Surrogate-model predictions

* film of SrNbO3(010) on BaHfN2(001): ML-estimated r2SCAN+rVV10 (remark: this method failed a lab check: work of separation) work of separation per unit area 3.21 J/m²
* film of Sr(10-11) on NbC(100): ML-estimated r2SCAN+rVV10 work of separation per unit area 1.45 J/m²
* Cmcm CaTi2O4(021) on Pnma IrGe(001): ML-estimated r2SCAN+rVV10 work of separation per unit area 3.01 J/m²
* Ta(110)/WO3(001): ML-estimated r2SCAN+rVV10 (remark: this method failed a lab check: a work of adhesion's change between two substrates) interface separation energy 2.87 J/m²
* film of Pt(111) on ZnPdF6(01-12): ML-estimated r2SCAN+rVV10 (remark: this method failed a lab check: work of separation) work of separation per unit area 1.01 J/m²
* Nb(110)/Zr-terminated SrZrO3(010): ML-estimated r2SCAN+rVV10 (remark: this method failed a lab check: a work of adhesion's change between two substrates) interface separation energy 1.83 J/m²
* Pnma PtSi(100) on Pm-3m Ni3Si(100): ML-estimated r2SCAN+rVV10 work of separation per unit area 4.26 J/m²
* Ti(0001) on Ti5Si3(10−10) (Mn5Si3 structure): ML-estimated r2SCAN+rVV10 (remark: this method has passed no lab check, and failed one on pairs that react) interface separation energy 4.32 J/m²
* film of VNi3(001) on K2PdCl6(111): ML-estimated r2SCAN+rVV10 (remark: this method failed a lab check: work of separation) work of separation per unit area 1.94 J/m²
* film of CuAu3(100) on Ti2GaC(0001): ML-estimated r2SCAN+rVV10 work of separation per unit area 4.29 J/m²
* film of bixbyite-type Pr2O3(100) on BaTe(100): ML-estimated r2SCAN+rVV10 work of separation per unit area 0.76 J/m²
* film of Pd2Si(11-21) on Cu2SnTe3(121): ML-estimated r2SCAN+rVV10 work of separation per unit area 1.39 J/m²
* film of Rh(110) on Ti5Si3(10-10): ML-estimated r2SCAN+rVV10 work of separation per unit area 6.15 J/m²
* Pnma Pt3Ge2(001) on P63/mmc LiO(10-10): ML-estimated r2SCAN+rVV10 (remark: this method failed a lab check: work of separation) work of separation per unit area 1.07 J/m²
* film of ScSe(100) on PtGe2(110): ML-estimated r2SCAN+rVV10 work of separation per unit area 1.42 J/m²
* film of Y2BiO2(103) on Al(110): ML-estimated r2SCAN+rVV10 work of separation per unit area 1.24 J/m²